Estimated by a model fitted to DFT

When hexagonal tungsten mononitride (0001) on orthorhombic AlInN₂(010) [wurtzite (10-10)] is calculated with surrogate r²SCAN+rVV10 (remark: this method failed a lab check: work of separation), the work of separation (WoS) is 3.94 J m⁻².

We ran surrogate r²SCAN+rVV10 on triclinic HZO(001) [baddeleyite (001)] on cubic scandium nitride (100) and found that its work of separation (WoS) is 1.7 J m⁻².

When fcc platinum(110) on orthorhombic YCuS₂(001) is calculated with surrogate r²SCAN+rVV10 (remark: this method failed a lab check: work of separation), the work of separation (WoS) is 1.44 J m⁻².

We ran surrogate r²SCAN+rVV10 on cubic scandium dodecaboride (110) on β-Ta₂N(101̄0) and found that its work of separation (WoS) is 4.52 J m⁻².